These calculated values have been blurred a little, so none is exact

| Crystal | Symmetry | Case | Theory | Remark | Result |
|---|---|---|---|---|---|
| polar orthorhombic HfO2 | - | C at an O site | approximate HSE06 | the host may rearrange around C_O(+6); C_O(+6) may not be converged; the host may rearrange around C_O(+4) | +6/+4 thermodynamic level (from VBM) 2.44 eV |
| α-Al2O3 | - | C-on-Al substitution and substitutional N on the O site on neighbouring sites | approximate HSE06 | C_Al–N_O(+4) has rearranged away from the named sites | ε(+4/0) measured down from the conduction band edge 6.64 eV |
| Y2O3 | - | P in interstitial configuration with charge +5, bixbyite | approximate r2SCAN | r2SCAN's barrier changed by -0.50 eV from the smaller supercell to the larger, so it may not be converged in the cell's size | activation energy for migration (in all three dimensions) 2.67 eV |
| silicon | - | Li at an interstitial site in the first coordination shell of the Sn-on-Si substitution | approximate HSE06 | - | binding energy with pair and constituents neutral -0.42 eV |
| Sc2O3 | - | mobile interstitial Sb with charge +1, bixbyite | approximate r2SCAN | - | migration energy (in all three dimensions) 2.88 eV |
| zinc-blende GaP | F-43m | vacancy of Ga next to a vacancy of P | approximate HSE06 | the host may rearrange around v_Ga–v_P(-4); v_Ga can rearrange into a lower defect; v_P can rearrange into a lower defect | binding energy (positive if they attract) (v_Ga(-3) + v_P(-1) → v_Ga–v_P(-4)) 0.12 eV |
| HfZrO4 | Pc | Al_Zr-Si_Hf complex, an ordered alloy | approximate HSE06 | the host may rearrange around Al_Zr–Si_Hf(+1); the host may rearrange around Al_Zr–Si_Hf(+2) | position of the +2/+1 level above the VBM 0.55 eV |
| β-Ga2O3 | - | N on O's site next to Zn on Ga's site | approximate HSE06 | N_O–Zn_Ga(+6) is lower with its parts further apart; N_O–Zn_Ga(+6) may not be converged; the host may rearrange around N_O–Zn_Ga(+4) | transition level above valence band (+6/+4) 0.75 eV |
| diamond | - | nearest-neighbour pair of an interstitial C atom and Si at a site normally held by C | approximate HSE06 | - | ε(0/-2) above the valence band maximum 3.95 eV |
| wurtzite GaN | P63mc | C on Ga's site next to C on Ga's site | approximate HSE06 | - | binding energy (positive if they attract) (Fermi level at the conduction band's bottom) 2.45 eV |
| 4H-SiC | - | V_C defect and Cl occupying one C site side by side | approximate HSE06 | - | +3/+2 level relative to the VBM 0.68 eV |
| HfSiO4 | I41/amd | phosphorus migration by the interstitial mechanism, zircon-type, charge -1 | approximate r2SCAN | - | migration barrier (along [0 0 1]) 0.73 eV |
| monoclinic ZrO2 | - | nearest-neighbor pair of substitutional yttrium on the zirconium sublattice and a Si_Zr substitution | approximate HSE06 | some electrons of Si_Zr–Y_Zr(-3) may be the host's own; some electrons of Si_Zr(-2) may be the host's own | binding energy for Si_Zr(-2) + Y_Zr(-1) → Si_Zr–Y_Zr(-3) -0.33 eV |
| Ru | P63/mmc | C_i, hcp | approximate r2SCAN | - | migration barrier (along [0 0 1]) 1.47 eV |
| wurtzite AlN | - | carbon at a nitrogen site beside carbon in place of one nitrogen atom | approximate HSE06 | - | equilibrium binding energy at the conduction band's bottom -0.15 eV |
| alpha-quartz SiO2 | P3221 | C on O's site next to Mg on Si's site | approximate HSE06 | C_O–Mg_Si(+1) may not be converged | ε(+1/0) referenced to the valence band edge 4.21 eV |
| zinc-blende CdTe | F-43m | phosphorus in place of one tellurium atom paired with phosphorus at a tellurium site | approximate HSE06 | - | binding energy when E_F lies at the conduction band's bottom 0.14 eV |
| zinc-blende InP | - | nearest-neighbour configuration of an empty In lattice site and one O atom in place of a host P atom | approximate HSE06 | O_P–v_In(+4) can rearrange into a lower defect; the host may rearrange around O_P–v_In(+4); O_P–v_In(+2) can rearrange into a lower defect; O_P–v_In can rearrange into a lower defect; the host may rearrange around O_P–v_In(+2); at or just beyond a band edge in HSE06 | +4/+2 thermodynamic level (from VBM) -0.48 eV |
| rutile GeO2 | - | one N atom in place of a host O atom next to an extra H atom between lattice sites | approximate HSE06 | N_O–H_i(+4) may not be converged | binding energy (positive if they attract) (N_O(+3) + H_i(+1) → N_O–H_i(+4)) -0.81 eV |
| Si2N2O | - | +2 state of Hf(i), orthorhombic, unpaired electrons: 2 | approximate r2SCAN | - | energy barrier for diffusion (excluding formation) (along [0 0 1]) 0.9 eV |